# Predictions of a model fitted to DFT (not first-principles results)

Cd2CuTeO6 [R3] / ML-r²SCAN / high-frequency dielectric constant ε_∞: 4.9
Cd2SnSiP4 [I-4], (103) surface / ML-r2SCAN+rVV10 / surface energy: 1.0 J/m²
Fe3Si deposited on AlGaN2(0001) / ML-r²SCAN / interfacial energy: 2.4 J/m²
MoO2(110) slab [P4_2/mnm, #136] / ML-r2SCAN+U+rVV10 / work function: 5.3 eV